The numbers that follow are not calculations or measurements: all are machine-learned estimates of what the specified method would give. Some random noise has been added.

Here the binding energy (cost of moving the two defects far apart, all species neutral) for a complex of Al substituting for Ge and a single C interstitial at nearest-neighbour separation in SiGe (F-43m) is given by ML-estimated HSE06 as about 1.5 eV.
Within ML-estimated HSE06, the neutral-pair binding energy for the nearest-neighbour configuration of one vanadium atom in an interstitial position and an extra Cl atom between lattice sites in germanium comes to 0.49 eV.
Q: What is the ML-estimated HSE06 interstitial trapping energy (energy before capture minus energy after, neutral charge states throughout) for the defect in silicon made by adding the B_i defect to the Ga4V cluster? A: 3.5 eV.
[ML-estimated HSE06] The neutral-state binding energy for a single F atom replacing Ge in the first coordination shell of the S_Ge substitutional defect in SiGe, ordered as zinc blende (the real alloy is random) is 1.72 eV.
The value we adopt for the ML-estimated HSE06 sequential binding energy (energy with which the preformed neutral cluster holds one further neutral interstitial) of the defect in silicon made by adding one Pd atom in an interstitial position to the Ga4V cluster is about 2.49 eV.
The entry for the complex formed when a single Ni interstitial joins a vacant site bordered by four Si in substitutional positions in Ge (Fd-3m) records the ML-estimated HSE06 attachment energy (one extra neutral interstitial joining a neutral cluster, positive if bound) as 3.8 eV.
The short answer is that the ML-estimated HSE06 pair binding strength (energy by which the neutral pair lies below its separate neutral constituents) for Au at a site normally held by Si and substitutional In on the Ge site in adjacent positions in the SiGe, ordered as zinc blende (the real alloy is random) lattice is 0.3 eV.
ML-estimated HSE06 puts the pair binding energy (energy of the isolated neutral defects minus that of the neutral pair) for the nearest-neighbour pair of Zr substituting for Si and substitutional Pt on the Si site in SiGe, ordered as zinc blende (the real alloy is random) at about 1.1 eV.
At the ML-estimated HSE06 level, the binding energy (energy released when two neutral defects form a neutral pair) for a pair of adjacent defects in SiGe, ordered as zinc blende (the real alloy is random) comprising Mn at a site normally held by Si and an interstitial Fe atom is 2.4 eV.
For a system consisting of the 1NN complex of substitutional Ni on the Ge site with the W_Ge substitutional defect in germanium, the ML-estimated HSE06 pair binding energy (neutral charge states, negative if unbound) is 0.6 eV.
ML-estimated HSE06 puts the defect-pair binding energy (all species neutral, positive for attraction) for a defect pair in Ge with substitutional C on the Ge site next to a single Mo interstitial at 1.8 eV.
In ML-estimated HSE06, the total binding energy associated with a vacant site bordered by one Zn and one P in substitutional positions in Si (Fd-3m) (remark: all defects neutral) is 3.5 eV.
